Approximate values: calculated results with some random noise added.

Here the E(impurity in Si₀.₅Ge₀.₅) − E(impurity in Si) for Si₀.₅Ge₀.₅ on (111) Si with N substitution for either Ge or Si at the interface (1.95×10¹⁴ cm⁻²) (remark: another sort of site lies lower; the alloy is an ordered stand-in) is given by approximate HSE06 hybrid DFT as about 0.2 eV.
The approximate r²SCAN+rVV10 with HSE06 band edges number for the VBO (CaTiO₃ relative to SrZnF₄) of the orthorhombic calcium titanate (010)/scheelite-type SrZnF₄ (001) heterojunction is 1.1 eV.
For a system consisting of the chlorine interstitial at the interface between In₀.₅Ga₀.₅As and the InP(001) substrate (1.43×10¹⁴ cm⁻²) (remark: a nearly equal site gives another shift), the approximate HSE06 hybrid DFT E_rel of an interstitial in the InP interior vs. the main interface site is about 0.6 eV.
Q: What is the approximate r2SCAN meta-GGA (0/1−) acceptor level above the valence band for Si on Ga's site next to a vacancy of Ga in zinc-blende GaAs (F-43m)? A: about -0.03 eV.
Result for the Ru(10-11) GB with N_i at site 2 and N_i at site 3, approximate LDA (VASP, on a learned potential's structure, mesh ang: 32) level, segregation energy per defect: -0.78 eV.
Entry for Hf on Al's site next to Sc on Al's site in wurtzite AlN (P63mc): approximate PBE0 complex binding energy ((Hf_Al–Sc_Al)• formed from Hf_Al• + Sc_Al×, energy released on pairing) = -0.5 eV.
Method: approximate r2SCAN meta-GGA; property: segregation energy E_seg from the Si₀.₅Ge₀.₅ interior; structure: the Si₀.₅Ge₀.₅/Si(111) heterojunction with Cl incorporated interstitially at the interface (0.65×10¹⁴ cm⁻²) (remark: the alloy is an ordered stand-in); value: about 0.04 eV.
Checked the approximate r2SCAN meta-GGA diffusion activation energy Q for V_Cu-mediated In_Cu diffusion in fcc Cu (Fm-3m) and got 1.78 eV.
The approximate r²SCAN (VASP, relaxed, force limit: 0.01) result for the dopant segregation energy referenced to the bulk of Ga for Ge in plane 2 (site 5, with 3 Ge and 1 Si as neighbours) at a contact of amorphous Ti0.50(Si,Ge)0.50 on Si0.5Ge0.5, wide sample 9 is -0.23 eV.
The approximate r2SCAN meta-GGA segregation energy E_seg from the Si₀.₇₅Ge₀.₂₅ interior for Br in an interfacial interstitial site of the Si-on-Si₀.₇₅Ge₀.₂₅(001) heterostructure (1.66×10¹⁴ cm⁻²) (remark: the alloy is an ordered stand-in) is about -0.06 eV.
Modelling a-Al₂O₃ with a Lu₃Ga overlayer (remark: a learned potential made the glass) with approximate r2SCAN meta-GGA, one finds that the unrelaxed work of separation is 3.5 J/m².
For a system consisting of V_N-mediated C_N diffusion in zinc-blende BN (F-43m, net charge 0), the approximate HSE06 hybrid DFT maximum E_saddle among steps that move the dopant is 7.12 eV.
Note on substitutional Zn on the Al, Ga or In site at the In₀.₅Al₀.₅As/In₀.₅Ga₀.₅As(001) heterointerface (1.44×10¹⁴ cm⁻²): E(dopant in In₀.₅Al₀.₅As) − E(dopant in In₀.₅Ga₀.₅As) with approximate r2SCAN meta-GGA is 0.2 eV.
The approximate HSE06 hybrid DFT data give the complex binding energy (neutral pair from neutral constituents, energy released on pairing) for the Sc–Sr complex (Sc_Hf–Sr_Hf) in monoclinic HfO₂ (P2₁/c) (remark: the host may rearrange around Sc_Hf–Sr_Hf(0); the host may rearrange around Sr_Hf(0)) as about 0.48 eV.
At the approximate PBE0 level, the (1−/2−) double acceptor level above the valence band for Nb on Zr's site next to Sr on Zr's site in monoclinic ZrO2 (P21/c) is about 4.1 eV.
What does approximate PBE0 give for the complex binding energy ((Ga_Al–Zr_Al)′′ formed from Ga_Al′′ + Zr_Al×, energy released on pairing) of the Ga–Zr complex (Ga_Al–Zr_Al) in corundum (Al₂O₃) (remark: some electrons of Ga_Al–Zr_Al(-2) may be the host's own; some electrons of Ga_Al(-2) may be the host's own)? about 1.3 eV.
With the approximate HSE06 hybrid DFT functional, the (1+/0) donor level below the conduction band for the Ge–Li complex (Ge_Al–Li_Al) in wurtzite AlN works out to 4.9 eV.
For a Σ5(310) grain boundary in Cu, second form, with O in hole 2, the segregation energy per defect expected from approximate r²SCAN (Ansatz, on a learned potential's structure, mesh ang: 32) is about -0.52 eV.
